Estimates from a network trained on simulations:

an ML model of a learned potential predicts that amorphous Si–Al–Ti–O–N (24.7 at.% Si, 7.9 at.% Al, 3.2 at.% Ti, 57.1 at.% O and 7.1 at.% N) has a mass density (ρ) of 2.47 g/cc.